ML-DFT (r2SCAN) predicts that rhombohedral NpSm6LiNO15 (R3c, #161) has a vibrational free energy at 1000 K of -242 meV per atom.
ML-DFT (r2SCAN) predicts that cubic PtMnNb6 (Pm-3, #200) (remark: probably metallic, and in good metals electrons carry most of the heat) has a glass limit of κ_lat of 0.98 W/m·K.
ML-r²SCAN shifted to the HSE06 gap predicts that trigonal ZrRh5Y3O14 (P321, #150) has an ideal solar cell efficiency η (thickness L = 0.5 μm, direct absorption) of 4.9 %.
ML-hybrid DFT (HSE06) gives the Te_Bi defect in cubic Bi4Au3Sm3 (I-43d, #220) (remark: further charges may be stable; 4f levels left out) a transition level ε(+1/0) measured down from the CBM of 0.00 eV.